{"compound": "Ag₂Si₂O₅", "space_group": "Ccc2", "system": "(100) face", "method": "an ML model of the study of adsorption in HSE06+D4 (starting from r2SCAN's structures)", "adsorption energy of NH3 by HSE06+D4 [eV]": -1.4}
{"compound": "ScRuMg₃", "space_group": "Pm3̄m", "system": "(110) face", "method": "ML-RPBE", "adsorption energy of OH by RPBE [eV]": -1.7}
{"compound": "Ac₃SiP₂", "space_group": "Cmcm", "system": "(010) face", "method": "ML-RPBE", "adsorption energy of N by RPBE [eV]": -0.7}
{"compound": "Sc24In8Rh3N", "space_group": "P-1", "system": "(001) surface", "method": "ML-RPBE", "adsorption energy of O by RPBE [eV]": -3.3}
{"compound": "NiPtHfO6", "space_group": "P42nm", "system": "(110) surface", "method": "ML-RPBE", "adsorption energy of O by RPBE [eV]": 2.4}
{"compound": "InSiTe3", "space_group": "R-3", "system": "(0001) surface", "method": "ML-DFT-r2SCAN", "adsorption energy of H by r2SCAN [eV]": 1.3}
{"compound": "NiPt₅ZnSi", "space_group": "P4/mmm", "system": "(112) face", "method": "ML-DFT-r2SCAN", "adsorption energy of H by r2SCAN [eV]": -0.6}
{"compound": "Pd₄Os", "space_group": "I4/mmm", "system": "(110) face", "method": "ML-DFT-r2SCAN", "adsorption energy of H by r2SCAN [eV]": -0.7}
{"compound": "SnIrOs", "space_group": "Imma", "system": "(121) surface", "method": "ML-RPBE", "adsorption energy of CO by RPBE [eV]": -2.0}
{"compound": "Al₃Ag₂", "space_group": "P4/mmm", "system": "(001) face", "method": "an ML model of the study of adsorption in HSE06 (starting from r2SCAN's structures)", "adsorption energy of H by HSE06 [eV]": 0.1}
{"compound": "CrN", "space_group": "P6̄m2", "system": "(0001) face", "method": "an ML model of the study of adsorption in HSE06+D4 (starting from r2SCAN's structures)", "adsorption energy of N by HSE06+D4 [eV]": -1.2}
{"compound": "NaLa₄In₂N₃", "space_group": "R3̄m", "system": "(101̄1) face", "method": "ML-BEEF-vdW, on RPBE's structures", "adsorption energy of H by BEEF-vdW [eV]": -0.5}
{"compound": "Y₂Cd₃Ge", "space_group": "Pmc2₁", "system": "(011) face", "method": "an ML model of the study of adsorption in HSE06 (starting from r2SCAN's structures)", "adsorption energy of S by HSE06 [eV]": -2.8}
{"compound": "BaAgGa₃", "space_group": "Cmcm", "system": "(130) face", "method": "an ML model of the study of adsorption in HSE06+D4 (starting from r2SCAN's structures)", "adsorption energy of H by HSE06+D4 [eV]": -0.3}
{"compound": "Ag₄Cu₅", "space_group": "I4/mmm", "system": "(301) face", "method": "ML-RPBE", "adsorption energy of OOH by RPBE [eV]": 3.8}
{"compound": "TiCr₅C₄", "space_group": "C2/m", "system": "(112̄) face", "method": "ML-DFT-r2SCAN", "adsorption energy of O by r2SCAN [eV]": -1.7}
{"compound": "Ti₂CuAs", "space_group": "P2₁/m", "system": "(101̄) face", "method": "ML-RPBE", "adsorption energy of H by RPBE [eV]": -0.2}
{"compound": "LaPdGe₂", "space_group": "P4/nmm", "system": "(112) face", "method": "ML-RPBE", "adsorption energy of CO by RPBE [eV]": -0.7}
{"compound": "Cd₃HgTe₄", "space_group": "P4̄3m", "system": "(100) face", "method": "an ML model of the study of adsorption in HSE06 (starting from r2SCAN+rVV10's structures)", "adsorption energy of S by HSE06 [eV]": 0.9}
{"compound": "Cr₅B₂As", "space_group": "I4/mcm", "system": "(110) face", "method": "ML-DFT-r2SCAN", "adsorption energy of H by r2SCAN [eV]": -0.8}
{"compound": "CrTaO₄", "space_group": "Cmmm", "system": "(010) face", "method": "ML-RPBE", "adsorption energy of CO by RPBE [eV]": -0.4}
{"compound": "BaCa₂YPt", "space_group": "P4/mmm", "system": "(110) face", "method": "an ML model of the study of adsorption in HSE06+D4 (starting from r2SCAN+rVV10's structures)", "adsorption energy of CO by HSE06+D4 [eV]": -2.1}
{"compound": "Fe7Ga", "space_group": "I4/mmm", "system": "(001) surface", "method": "ML-RPBE", "adsorption energy of C by RPBE [eV]": 0.9}
{"compound": "Rh₂Pd", "space_group": "I4/mmm", "system": "(110) face", "method": "ML-RPBE", "adsorption energy of C by RPBE [eV]": 1.4}